Estimated by a model fitted to DFT

hafnon (HfSiO4), 1NN complex of Sc at a site normally held by Si with Ta substituting for Hf by estimated HSE06 (remark: shallow levels aren't counted) -> ε(-1/-2) referenced to the valence band edge 6.13 eV
zinc-blende ZnS, substitutional Mg on the Zn site in the first coordination shell of a single Cr interstitial by ML-estimated HSE06 (remark: shallow levels aren't counted) -> ε(+1/0) above the valence band maximum 2.21 eV
anatase TiO2, complex of the titanium vacancy and a vacancy on the titanium site by ML-predicted HSE06 (remark: shallow levels aren't counted) -> location of ε(0/-4) above the valence band edge 1.92 eV
rhombohedral LaAlO3 (space group R-3c), indium replacing an aluminum atom beside fluorine in place of one oxygen atom by surrogate HSE06 (remark: shallow levels aren't counted) -> transition level above valence band (+1/-1) 5.28 eV
MgO (space group Fm-3m), 1NN complex of the Sc-on-Mg substitution with the S_O substitutional defect by ML-predicted HSE06 (remark: shallow levels aren't counted) -> 0/-1 charge-state transition energy above the VBM 6.31 eV
bixbyite In2O3, complex of Ag on the In site and Ag substituting for In by ML-HSE06 (remark: shallow levels aren't counted) -> location of ε(-3/-4) above the valence band edge 2.49 eV
bixbyite Sc2O3, silicon replacing a scandium atom paired with a Na_i interstitial by ML-estimated HSE06 (remark: shallow levels aren't counted) -> +2/0 level, VBM-referenced 4.64 eV
monoclinic ZrO2, Si on Zr's site next to W on Zr's site by estimated HSE06 (remark: shallow levels aren't counted) -> (+3/+2) level measured from the valence band maximum 0.34 eV
zinc-blende GaP, single Re atom replacing Ga immediately neighbouring the Hf-on-Ga substitution by estimated HSE06 (remark: shallow levels aren't counted) -> +2/+1 level, VBM-referenced 0.61 eV
β-Ga2O3, nearest-neighbor pair of a Cr_i interstitial and a zirconium atom occupying a gallium site by ML-HSE06 (remark: shallow levels aren't counted) -> transition level above valence band (+2/+1) 3.28 eV
monoclinic HfO2 (space group P21/c), 1NN complex of interstitial Cu with the Ni_i defect by estimated HSE06 (remark: shallow levels aren't counted) -> +2/+1 ionization level above the VBM 2.96 eV
wurtzite BeO, nearest-neighbor pair of substitutional rhenium on the beryllium sublattice and arsenic in place of one oxygen atom by estimated HSE06 (remark: shallow levels aren't counted) -> thermodynamic -2/-4 level above the valence band 9.25 eV